# Properties predicted by machine learning for materials that may not exist (not calculations)

When the MgS/HgZnS (Hg fraction 0.375) interface, strained to ZnSe (001) is calculated with ML-HSE06 with spin–orbit coupling (remark: this method failed a lab check), the valence band offset (MgS relative to Hg0.375Zn0.625S) is -1.27 eV. We ran ML-DFT (r2SCAN) on the Al–U exchange defect in U5Al3C (No. 193) (charge: 0) and found that its ΔE for site exchange of a nearby atom pair is 1.48 eV. When melt-quenched amorphous calcium bismuth oxynitride (Bi/(Ca+Bi) = 0.48, N/(N+O) = 0.48) is calculated with ML-DFT (r2SCAN) (remark: a learned potential made the glass), the static dielectric constant ε0 is 20.0. We ran ML-DFT (r2SCAN) on Te2Pt(101) (No. 62) and found that its work function is 4.72 eV.